- lanthanum oxide (0001)–palladium(111) interface: ML-r2SCAN+rVV10 (remark: this method failed a lab check) work of separation (WoS) 1.29 J/m2
- tungsten trioxide (010)–CuAu(101) interface: ML-r2SCAN+rVV10 (remark: this method failed a lab check) work of separation (WoS) 0.57 J/m2
- tungsten disilicide (001)–iridium(001) interface: ML-r2SCAN+rVV10 (remark: this method failed a lab check) work of separation (WoS) 5.55 J/m2
- magnesium carbonate (10−14)–barium(110) interface: ML-r2SCAN+rVV10 (remark: this method failed a lab check) work of separation (WoS) 0.66 J/m2
- YLF(112)–ruthenium aluminide (110) interface: ML-r2SCAN+rVV10 (remark: this method failed a lab check) work of separation (WoS) 0.52 J/m2
- TiSi-terminated pentatitanium trisilicide (0001)–cobalt(0001) interface: ML-r2SCAN+rVV10 (remark: this method failed a lab check) work of separation (WoS) 3.90 J/m2
- Pd(001) on CoSi(110) (FeSi structure): ML-r2SCAN+rVV10 (remark: this method failed a lab check) work of separation (WoS) 3.97 J/m2
- C54-type titanium disilicide (001)–rhodium(001) interface: ML-r2SCAN+rVV10 (remark: this method failed a lab check) work of separation (WoS) 5.50 J/m2
- Al(001) on Ca-ended CaSnO3(010) (orthorhombic perovskite structure): ML-r2SCAN+rVV10 (remark: this method failed a lab check) work of separation (WoS) 1.15 J/m2
- yttrium fluoride (111)–CuZn(110) interface: ML-r2SCAN+rVV10 (remark: this method failed a lab check) work of separation (WoS) 0.49 J/m2
- ditantalum silicide (112)–Pt3Sn(111) interface: ML-r2SCAN+rVV10 (remark: this method failed a lab check) work of separation (WoS) 4.11 J/m2
- zirconium monosilicide (111)–tin(100) interface: ML-r2SCAN+rVV10 (remark: this method failed a lab check) work of separation (WoS) 1.67 J/m2
- anatase-type titanium dioxide (101)–sodium(110) interface: ML-r2SCAN+rVV10 (remark: this method failed a lab check) work of separation (WoS) 1.12 J/m2
- strontium orthotitanate (001)–sodium(110) interface: ML-r2SCAN+rVV10 (remark: this method failed a lab check) work of separation (WoS) 0.53 J/m2
- lanthanum scandate (100)–osmium(0001) interface: ML-r2SCAN+rVV10 (remark: this method failed a lab check) work of separation (WoS) 1.70 J/m2
- Pd(111) on N-ended Ta2N(11−21) (ε-Fe2N structure): ML-r2SCAN+rVV10 (remark: this method failed a lab check) work of separation (WoS) 3.05 J/m2
- thorium dioxide (111)–tungsten(110) interface: ML-r2SCAN+rVV10 (remark: this method failed a lab check) work of separation (WoS) 1.54 J/m2
- La-terminated lanthanum oxyorthosilicate (010)–Cu3Au(111) interface: ML-r2SCAN+rVV10 (remark: this method failed a lab check) work of separation (WoS) 0.86 J/m2
- TiAl(101) on BN(0001) (layered boron nitride structure): ML-r2SCAN+rVV10 (remark: this method failed a lab check) work of separation (WoS) 0.33 J/m2
- Al(111) on LiTaO3(10−10) (lithium niobate structure): ML-r2SCAN+rVV10 (remark: this method failed a lab check) work of separation (WoS) 1.04 J/m2
- SnO2-terminated barium stannate (001)–iridium(111) interface: ML-r2SCAN+rVV10 (remark: this method failed a lab check) work of separation (WoS) 1.93 J/m2
- Li(110) on KCl(001) (rock salt structure): ML-r2SCAN+rVV10 (remark: this method failed a lab check) work of separation (WoS) 0.22 J/m2
- Na(110) on ZnGa2O4(001) (spinel structure): ML-r2SCAN+rVV10 (remark: this method failed a lab check) work of separation (WoS) 1.13 J/m2
- Mg-terminated potassium magnesium fluoride (001)–lanthanum(001) interface: ML-r2SCAN+rVV10 (remark: this method failed a lab check) work of separation (WoS) 0.68 J/m2